| Formula | Symmetry | System | Method | Remark | Result |
|---|---|---|---|---|---|
| Pm2O2(CO3) | C2/c | (100) surface | ML-r²SCAN | 4f levels left out | valence band maximum below the vacuum level 5.9 eV |
| glassy SiAlON (29.7 at.% Si, 7 at.% Al, 50.7 at.% O and 12.7 at.% N) | - | - | ML-r2SCAN+rVV10 | a learned potential made the glass | formation energy relative to the pure elements -2.5 eV/atom |
| Cd0.375Mg0.625S0.125Te0.875/Mg0.3125Cd0.6875Te heterojunction on Hg0.375Mg0.625Te(001) | - | - | ML-HSE06 with spin–orbit coupling | this method failed a lab check | CBO (Cd0.6875Mg0.3125Te relative to Cd0.375Mg0.625S0.125Te0.875) -0.1 eV |
| monolayer HfSe2 on Td-WTe2 | - | - | ML-r2SCAN+rVV10 with HSE06 band edges | this method failed a lab check | barrier height Φ_Bn 0.2 eV |
| triclinic C9H10N4S2 | P-1, No. 2 | - | ML-HSE06 | - | predicted energy band gap 3.3 eV |
| triclinic AgNiMn2GeS6 | P-1, No. 2 | V(Ge) center | ML-HSE06 | further charges may be stable | transition level ε(0/−) measured from the VBM 0.6 eV |
| monoclinic Ge20Te3Se4SO12 | Cc, No. 9 | - | ML-HSE06 | - | predicted energy band gap 1.5 eV |
| tetragonal Sn4AuZn3La2 | P-4m2, No. 115 | - | ML-r²SCAN | - | formation energy per atom -0.5 eV/atom |